RhPt2Zn (P4/mmm) by ML-r2SCAN -> ħω_p 6.44 eV
trigonal Lu6Zr13Fe4N22 (P-3m1) by ML-r2SCAN -> ħω_p 2.22 eV
tetragonal Ba2Pd4SnGe3 (P-4m2) by ML-r2SCAN -> ħω_p 4.32 eV
orthorhombic Y4RuPt (Pnnm) by ML-r2SCAN -> ħω_p 1.92 eV